Cs2UBr6 [P21] by ML-r²SCAN+rVV10 -> formation energy -1.90 eV/atom
Sc3Al8Ni16BiW4 [R-3m, no. 166], (10-11) surface by ML-r2SCAN -> work function 4.21 eV
amorphous Fe50B38Si12 oxide by ML-r²SCAN+rVV10 (remark: a learned potential made the glass) -> Young's modulus 64 GPa
Sr2GeO4 [P1, no. 1] by ML-r2SCAN -> formation energy -2.72 eV/atom
NaSrF3 [Pnma] by ML-r2SCAN -> electronic permittivity 2.00
single-layer GaSe on a Ca2N electrode by ML-r²SCAN+rVV10 -> unrelaxed work of separation 1.47 J/m²
Ag3GeTe4 [P-43m, no. 215] by ML-r²SCAN+rVV10 -> bulk modulus 45.3 GPa
Si3Sn4Sb3Ir3Pt3 [P-6, no. 174] by ML-r2SCAN -> bulk modulus 142 GPa